Learned estimates of DFT results for real and hypothetical materials:

ML-r2SCAN+rVV10 with HSE06 band edges gives Sr (111) on top of YAlO3 (100) (orthorhombic perovskite type) an n-SBH of 2.20 eV.
ML-r2SCAN+rVV10 with HSE06 band edges gives Zr (0001) on top of LiF (110) (rock salt type) an n-SBH of 4.64 eV.
ML-r2SCAN+rVV10 with HSE06 band edges predicts that CuPd (110) on top of CeO2 (110) (fluorite type) has an n-SBH of 1.07 eV.
ML-r2SCAN+rVV10 with HSE06 band edges predicts that Ir (111) on top of YAlO3 (001) (orthorhombic perovskite type) has an n-SBH of 3.99 eV.
ML-r2SCAN+rVV10 with HSE06 band edges gives Cu3Au (111) on top of YF3 (111) (β-YF3 type) an n-SBH of 4.40 eV.
ML-r2SCAN+rVV10 with HSE06 band edges predicts that Os(0001) on TiO2(110) (rutile structure) has an n-SBH of 0.55 eV.
ML-r2SCAN+rVV10 with HSE06 band edges predicts that Os (0001) on top of Nb2O5 (110) (B-type pentoxide type) has an n-SBH of 1.20 eV.
ML-r2SCAN+rVV10 with HSE06 band edges predicts that Sb (0001) on top of ScPO4 (100) (zircon type) has an n-SBH of 2.07 eV.
ML-r2SCAN+rVV10 with HSE06 band edges gives Ag(111) on GaPO4(01−12) (berlinite structure) an n-SBH of 2.51 eV.
ML-r2SCAN+rVV10 with HSE06 band edges gives Os (0001) on top of SrF2 (111) (fluorite type) an n-SBH of 3.80 eV.
ML-r2SCAN+rVV10 with HSE06 band edges predicts that CuAu (101) on top of BeO (10−10) (wurtzite type) has an n-SBH of 5.65 eV.
ML-r2SCAN+rVV10 with HSE06 band edges gives TiN(001) on Y2SiO5(−111) (X2 oxyorthosilicate structure) an n-SBH of 2.01 eV.